* Cd5SeTe4 (I-4m2), (114) facet, from the bulk band edges: ML-HSE06 hybrid DFT valence band maximum below the vacuum level 5.80 eV
* BFrH4 (F-43m): ML-r2SCAN meta-GGA formation energy per atom -0.35 eV per atom